These calculated values have been blurred a little, so none is exact.

This section concerns the junction between InAsP (81.25% P) and InAlAs (56.25% In), coherently strained to (001)-oriented InP, whose conduction band offset Ec(In₀.₅₆₂₅Al₀.₄₃₇₅As) − Ec(InAs₀.₁₈₇₅P₀.₈₁₂₅) in approximate HSE06 + SOC is 0.4 eV.
The approximate HSE06 + SOC functional places the conduction band offset Ec(In₀.₁₂₅Ga₀.₈₇₅P₀.₇₅Sb₀.₂₅) − Ec(In₀.₁₈₇₅Al₀.₃₁₂₅Ga₀.₅As) for the junction between In₀.₁₈₇₅Al₀.₃₁₂₅Ga₀.₅As and In₀.₁₂₅Ga₀.₈₇₅P₀.₇₅Sb₀.₂₅, coherently strained to (001)-oriented GaAs at 0.10 eV.
In this work, the conduction band offset Ec(In₀.₇₅Ga₀.₂₅As) − Ec(In₀.₈₇₅Al₀.₁₂₅As₀.₅P₀.₅) for In0.875Al0.125As0.5P0.5/In0.75Ga0.25As on InP(001) at the approximate HSE06 + SOC level is -0.6 eV.
Question: For the junction between AlAsSb (62.5% Sb) and AlSb, coherently strained to (110)-oriented GaSb, what is the conduction band offset Ec(AlSb) − Ec(AlAs₀.₃₇₅Sb₀.₆₂₅) in approximate HSE06 + SOC? Answer: about -0.02 eV.
For a system consisting of the junction between Al₀.₈₇₅Ga₀.₁₂₅As₀.₈₇₅P₀.₁₂₅ and GaAs, coherently strained to (001)-oriented GaAs, the approximate HSE06 + SOC conduction band offset Ec(GaAs) − Ec(Al₀.₈₇₅Ga₀.₁₂₅As₀.₈₇₅P₀.₁₂₅) is about -0.08 eV.
In the approximate HSE06 + SOC description of the junction between InGaP (56.25% In) and AlAsP (50% P), coherently strained to (001)-oriented AlAs₀.₇₅P₀.₂₅, the conduction band offset Ec(AlAs₀.₅P₀.₅) − Ec(In₀.₅₆₂₅Ga₀.₄₃₇₅P) is -0.24 eV.
Within approximate dielectric-dependent hybrid + SOC, the conduction band offset Ec(LaScO₃) − Ec(Ba₀.₅Sr₀.₅TiO₃) for Ba0.5Sr0.5TiO3/LaScO3 on Sr0.5Ca0.5ZrO3(001) (remark: this method failed a lab check: barrier for electrons) comes to 2.3 eV.
For a system consisting of the junction between CdS₀.₂₅Se₀.₅₆₂₅Te₀.₁₈₇₅ and MgSeTe (12.5% Te), coherently strained to (001)-oriented GaSb, the approximate HSE06 + SOC conduction band offset Ec(MgSe₀.₈₇₅Te₀.₁₂₅) − Ec(CdS₀.₂₅Se₀.₅₆₂₅Te₀.₁₈₇₅) is about 1.03 eV.
Evaluating the conduction band offset Ec(InP) − Ec(In₀.₈₁₂₅Al₀.₁₈₇₅P) for the junction between InAlP (81.25% In) and InP, coherently strained to (001)-oriented In₀.₈₁₂₅Al₀.₁₈₇₅P with approximate HSE06 + SOC gives -0.20 eV.
